Estimated by a model fitted to DFT

Within ML-estimated r²SCAN+rVV10, a film of Bi$_{2}$GeO$_{5}$(110) on LaBO$_{3}$(100) is found to have a work of separation of 1.04 J/m². Within ML-estimated r²SCAN+rVV10, a film of TaS$_{2}$(0001) on NdS$_{2}$(100) (remark: this method failed a lab check: work of separation) is found to have a work of separation of 0.61 J/m².